Estimated by a model fitted to DFT

According to estimated HSE06, the Ge-on-Al substitution paired with a single P atom replacing O at nearest-neighbour distance in alpha-Al2O3 (R-3c) (remark: shallow levels aren't counted) has a distance of the +3/+2 level below the conduction band of 6.58 eV. At the ML-estimated HSE06 level, Lu on the Hf site paired with a N atom occupying an O site in monoclinic HfO2 (remark: shallow levels aren't counted) shows a ε(+2/+1) referenced to the valence band edge of 1.53 eV. According to ML-HSE06, one B atom in place of a host C atom paired with Be substituting for C at nearest-neighbour distance in beta-SiC (remark: shallow levels aren't counted) has an energy of the 0/-1 transition above the valence band top of 1.06 eV. At the ML-estimated HSE06 level, Ag on Ga's site next to Zn on Ga's site in wurtzite GaN shows a binding energy (positive if they attract) (Ag_Ga(0) + Zn_Ga(0) → Ag_Ga–Zn_Ga(0)) of 0.54 eV. At the ML-estimated HSE06 level, a complex of substitutional magnesium on the silicon sublattice and substitutional nitrogen on the silicon sublattice in silicon shows a defect-pair binding energy for Mg_Si(-1) + N_Si(+1) → Mg_Si–N_Si(0) of 2.34 eV. At the ML-predicted HSE06 level, Cu on the Hf sublattice and Zn at a site normally held by Zr on neighbouring sites in HfZrO4 (Pc) (an ordered alloy) (remark: shallow levels aren't counted) shows a +1/0 level relative to the VBM of 0.62 eV. According to ML-predicted HSE06, Al on the Zr site next to Sn replacing a Zr atom in monoclinic ZrO2 (P21/c) has a defect-pair binding energy for Al_Zr(-1) + Sn_Zr(-2) → Al_Zr–Sn_Zr(-3) of 0.13 eV. At the ML-HSE06 level, a complex of Te occupying one O site and a vacant O site at nearest-neighbour separation in α-quartz SiO2 (remark: shallow levels aren't counted) shows a ε(+2/0) referenced to the valence band edge of 2.83 eV.